{"formula": "ZrBe35Al2RhO41", "sg": "C2/c", "xc": "ML-DFT (r2SCAN)", "hole effective mass m_h* [m_e]": 22.9}
{"formula": "Sc4PS4", "sg": "I4/m", "case": "(100) slab", "xc": "ML-DFT (r2SCAN)", "E_vac − E_F [eV]": 3.84}
{"formula": "La4Ca2O", "sg": "I4/mmm", "xc": "ML-DFT (r2SCAN)", "predicted band gap [eV]": 0.00}
{"formula": "Sr2TaN3", "sg": "C2/m", "case": "Sr on Ta's site", "xc": "ML-r²SCAN with HSE06 band edges", "remark": "further charges may be stable", "transition level ε(0/-) measured from the VBM [eV]": 0.41}